VPt6Ag [P-6m2, no. 187] was studied in ML-DFT-r2SCAN, where its plasma frequency equals 3.80 eV.

Sr2Pt7GaAs3 [I-4m2, no. 119] was studied in ML-DFT-r2SCAN, where its shear elastic modulus equals 40.6 GPa.